# ML estimates for real and hypothetical materials (not simulated directly)

Calculations on Fm-3m Ag(111) on R-3 CaSnO3(0001) with ML-r2SCAN+rVV10 with HSE06 band edges (remark: this method failed a lab check) yield an electron barrier of 1.79 eV.

With ML-HSE06, we obtain for Cs6Ti2O7 (No. 14) an estimated band gap of 4.79 eV.